Estimated by a model fitted to DFT

crystal	symmetry	case	functional	remark	result
α-Al2O3	No. 167	P_O–N_i complex	ML-hybrid DFT (HSE06)	-	complex binding energy for neutral pair from neutral constituents (> 0 is attractive) 1.95 eV
3C-SiC	-	diffusion of the Mo_C-v_C complex, singly negative	estimated DFT (r2SCAN)	-	migration barrier 4.92 eV
C	No. 227	Ge_C–N_i complex	ML-estimated hybrid DFT (HSE06)	-	complex binding energy for (Ge_C-N_i)′ from Ge_C^{×} + N_i′ (> 0 is attractive) 0.27 eV
h-BN	-	Ti_B–O_i complex	surrogate hybrid DFT (HSE06)	-	complex binding energy for neutral pair from neutral constituents (> 0 is attractive) 2.05 eV
diamond-cubic Ge	Fd-3m	Sn on Ge's site next to interstitial Fe	ML-estimated hybrid DFT (HSE06)	-	complex binding energy for neutral pair from neutral constituents (> 0 is attractive) 0 eV
InGaZnO4	No. 10	Hf_In–O_In complex, an ordered alloy	surrogate hybrid DFT (HSE06)	-	complex binding energy for (Hf_In-O_In)^{×} from Hf_In^{•} + O_In′ (> 0 is attractive) 0.84 eV
cubic In2O3	-	Sc_In–Cu_i complex	ML-hybrid DFT (HSE06)	-	complex binding energy for (Sc_In-Cu_i)^{••} from Sc_In^{×} + Cu_i^{••} (> 0 is attractive) 0.32 eV
wurtzite AlN	P63mc	Ga on Al's site next to N on Al's site	surrogate hybrid DFT (HSE06)	shallow levels aren't counted	ε(+2/+1) − Ev 1.17 eV
cubic Sc2O3	Ia-3	Cd on Sc's site next to Ga on O's site	estimated hybrid DFT (HSE06)	shallow levels aren't counted	ε(−3/−4) − Ev 5.61 eV
zinc-blende InP	-	Ru interstitial migration, doubly positive	ML-predicted hybrid DFT (HSE06)	-	migration barrier 1.34 eV
zinc-blende ZnS	F-43m	Cu on Zn's site next to Ga on S's site	ML-estimated hybrid DFT (HSE06)	-	complex binding energy for (Cu_Zn-Ga_S)′′ from Cu_Zn′ + Ga_S′ (> 0 is attractive) -0.39 eV
ferroelectric orthorhombic HfO2	-	Fe_Hf–v_O complex	ML-estimated hybrid DFT (HSE06)	-	complex binding energy for (Fe_Hf-v_O)^{×} from Fe_Hf′′ + v_O^{••} (> 0 is attractive) 1.73 eV
anatase (TiO2)	-	Ni_Ti–v_O complex	ML-hybrid DFT (HSE06)	-	complex binding energy for neutral pair from neutral constituents (> 0 is attractive) 4.93 eV
molybdenite (MoS2)	No. 194	O_S–Si_Mo complex	ML-estimated hybrid DFT (HSE06)	-	complex binding energy for (O_S-Si_Mo)^{×} from O_S^{×} + Si_Mo^{×} (> 0 is attractive) 0.23 eV
monoclinic Ga2O3	-	Fe-on-Ga substitution paired with vanadium in an interstitial position	ML-hybrid DFT (HSE06)	shallow levels aren't counted	Ec − ε(+1/0) 0.61 eV
monoclinic ZrO2	P21/c	P on O's site next to Si on Zr's site	ML-estimated hybrid DFT (HSE06)	shallow levels aren't counted	ε(+5/+3) − Ev 2.18 eV